Estimates, from a fitted model

# ML-estimated mean atomic volume [Å³/atom]; ML-estimated Debye characteristic temperature [kelvin]; ML-estimated heat conductivity [W/(m K)]
La3ClO4 is 18.5 330 3.6
RbTlCdSe3 is 31 140 0.51
ZnC6H6Br2O6 is 12.2 240 1.7
MgHBr is 18.6 270 3.3
Pd7Se4 is 17.0 220 6.4
Sr17Y16Zn8Pt4O57 is 13.6 420 1.5
Ca19TaAl9N10 is 21 400 9
InCo6Ge6 is 13.6 440 19
RbMnCuF6 is 14.4 270 1.7
Ba2Sb2S5 (P21/c) is 28 200 0.9
K2Sr2CrBr3O2 is 25 210 1.0
EuH4Ta6As2O7 is 12.1 330 3.3
CsCdAs (P4/nmm) is 31 170 1.4
Sr4Lu2Cu2O9 is 13.8 380 3.2
Ta0.33Nb0.67Se2 is 22 210 4.1
Ho2Fe3Ge5 (P4/mnc) is 16.3 320 2.7